Values estimated by a neural network for possibly hypothetical materials (not simulated directly)

ML-DFT-r2SCAN predicts that amorphous tantalum bismuth gallium boron oxide (Bi/(Ta+Bi+Ga+B) = 0.13, Ga/(Ta+Bi+Ga+B) = 0.08, B/(Ta+Bi+Ga+B) = 0.07) (remark: a learned potential made the glass) has an ε_s of 18.